| compound | symmetry | method | remark | result |
|---|---|---|---|---|
| Zn2(SO4)(OH)2 | C2/c | ML-r2SCAN meta-GGA | - | mh* 3.5 m0 |
| Ge5S6Se89 glass | - | ML-r²SCAN+rVV10 | a learned potential made the glass | tensile modulus 11.5 GPa |
| SnMnF6 | No. 225 | ML-HSE06 hybrid DFT | - | predicted bandgap 3.88 eV |
| MgMnMo3S8 | P3m1 | ML-HSE06 hybrid DFT | - | predicted bandgap 1.04 eV |